Approximate values from a learned model for possibly hypothetical materials (not calculations)

potassium strontium actinium sulfide KSr2AcS4 (P2/m) by ML-DFT (r2SCAN) -> ε_inf 4.24
Sc2Cu2HgGeTe5Se2 (P1) by ML-DFT (r2SCAN) -> high-frequency dielectric constant ε∞ (r2SCAN) 12.6
CsHgSI (P21/m) by ML-hybrid DFT (HSE06) -> ε_inf 3.85
Li5Zr5Cu15Po8Te12 (P-42m) by ML-DFT (r2SCAN) -> high-frequency dielectric constant ε∞ (r2SCAN) 10.0
tin tungsten oxide Sn3WO6 (C2/c) by ML-r2SCAN and r2SCAN+rVV10 -> ε_inf 5.60
KGaO2 (R-3m) by ML-DFT (r2SCAN) -> ε_inf 3.47
Ba8Ni7SnF32 (P1) by ML-hybrid DFT (HSE06) -> ε_inf 2.45
strontium aluminum carbide SrAl2C2 (Pnma) by ML-hybrid DFT (HSE06) -> ε_inf 7.77
cobalt manganese fluoride CoMnF6 (R-3) by ML-hybrid DFT (HSE06) -> ε_inf 2.94
BaCuP2O7 (P2_1/c) by ML-hybrid DFT (HSE06) -> ε_inf 2.80
calcium iron scandium oxide Ca2FeScO5 (Pmc2_1) by ML-hybrid DFT (HSE06) -> ε_inf 4.03
La4O4S3 (Amm2) by ML-hybrid DFT (HSE06) -> ε_inf 5.02
La7PrCl24 (P-1) by ML-hybrid DFT (HSE06) -> ε_inf 3.49
Ba3Rh2TeO9 (P-3m1) by ML-hybrid DFT (HSE06) -> ε_inf 6.26
MgMnS2 (P3m1) by ML-hybrid DFT (HSE06) -> ε_inf 4.32
copper zinc hafnium telluride Cu2ZnHfTe4 (P-42m) by ML-DFT (r2SCAN) -> high-frequency dielectric constant ε∞ (r2SCAN) 8.1
Mg2Ta2O7 (I-43m) by ML-DFT (r2SCAN) -> high-frequency dielectric constant ε∞ (r2SCAN) 3.87
PrMnSbO (P4/nmm) by ML-r2SCAN+U and PBEsol+U -> ε_inf 10.8
copper cadmium indium sulfide CuCd3InS5 (P1) by ML-DFT (r2SCAN) -> high-frequency dielectric constant ε∞ (r2SCAN) 6.79
strontium thulium oxide Sr2Tm2O5 (Cmcm) by ML-DFT (r2SCAN) -> high-frequency dielectric constant ε∞ (r2SCAN) 3.68
SrZnSiS4 (Imm2) by ML-r2SCAN and r2SCAN+rVV10 -> ε_inf 4.70
CaI2 (C2/m) by ML-r2SCAN+rVV10 and HSE06 -> ε_inf 3.55
Cd7Ga7Fe3Mo7O46 (Pc) by ML-hybrid DFT (HSE06) -> ε_inf 4.67
ZnGa2Ge2O8 (P3_121) by ML-hybrid DFT (HSE06) -> ε_inf 2.96
MgAl2SiN4 (Cmc2_1) by ML-DFT (r2SCAN) -> high-frequency dielectric constant ε∞ (r2SCAN) 4.22
CaNi(CO3)2 (R-3) by ML-HSE06, on the structure from r2SCAN+U -> ε_inf 2.91
CuMg2BS4 (P21/c) by ML-r2SCAN and r2SCAN+rVV10 -> ε_inf 5.20
RbHf7Cd7Re3Br52 (P1) by ML-PBE0 -> ε_inf 3.52
strontium indium chromium fluoride SrIn2CrF8 (P-4m2) by ML-r2SCAN+U and HSE06 -> ε_inf 2.59
Fe4O3(OH)2 (P-3m1) by ML-DFT (r2SCAN) -> high-frequency dielectric constant ε∞ (r2SCAN) 5.87
KSbSe2 (C2/c) by ML-DFT (r2SCAN) -> ε_inf 6.34
Sr(HSO4)2 (P1) by ML-DFT (r2SCAN) -> ε_inf 2.37